compound	functional	remark	estimated optical band gap (Tauc) [eV]
amorphous Ge34As7Te59	ML-r2SCAN with HSE06's shift	a learned potential made the glass; this method failed a lab check	0.48
amorphous Si43Zr40Al17 oxide	ML-r2SCAN with HSE06's shift	a learned potential made the glass; this method failed a lab check	5.60
amorphous Si0.66Ca0.34O0.745N0.61	ML-r2SCAN with HSE06's shift	a learned potential made the glass; this method failed a lab check	5.10
amorphous Hf0.71La0.29O1.193N0.441	ML-r2SCAN with HSE06's shift	a learned potential made the glass; this method failed a lab check	3.66
amorphous 54Al2O3-46Nb2O5 (mol%)	ML-r2SCAN with HSE06's shift	a learned potential made the glass; this method failed a lab check	4.37
amorphous Te80Bi14Ti6 oxide	ML-r2SCAN with HSE06's shift	a learned potential made the glass; this method failed a lab check	3.57
amorphous As9Te61S30	ML-r2SCAN with HSE06's shift	a learned potential made the glass; this method failed a lab check	0.64
amorphous 49HfO2-46.9SiO2-4.2Ta2O5 (mol%)	ML-r2SCAN with HSE06's shift	a learned potential made the glass; this method failed a lab check	5.51
amorphous Te27S66Si7	ML-r2SCAN with HSE06's shift	a learned potential made the glass; this method failed a lab check	1.15
amorphous 37Nb2O5-42.5TiO2-20.5Al2O3 (mol%)	ML-r2SCAN with HSE06's shift	a learned potential made the glass; this method failed a lab check	4.19
amorphous Al49Hf31Cu20 oxide	ML-r2SCAN with HSE06's shift	a learned potential made the glass; this method failed a lab check	4.46
amorphous Ge13As9S78	ML-r2SCAN with HSE06's shift	a learned potential made the glass; this method failed a lab check	2.41
amorphous 61.9HfO2-19Al2O3-11.9TiO2-7.1SrO (mol%)	ML-r2SCAN with HSE06's shift	a learned potential made the glass; this method failed a lab check	4.39
amorphous Ge24As10S66	ML-r2SCAN with HSE06's shift	a learned potential made the glass; this method failed a lab check	2.38
amorphous As28Ba11Se47Si14	ML-r2SCAN with HSE06's shift	a learned potential made the glass; this method failed a lab check	1.90
amorphous Sb50Se46S4	ML-r2SCAN with HSE06's shift	a learned potential made the glass; this method failed a lab check	0.93